# Estimates from a network trained on simulations (not calculations)

We ran ML-r2SCAN with hybrid band edges on a single-layer tungsten diselenide channel with an Y0.6Mg0.4O1.3 dielectric (remark: a learned potential made the glass; this method failed a lab check) and found that its electron barrier is 2.65 eV.